# A fitted model's guesses for materials that may not exist (not simulated directly)

Calculations on LiMg2Ti5FeN9 (P2/m) with ML-GGA-PBEsol yield a bulk modulus B of 228 GPa.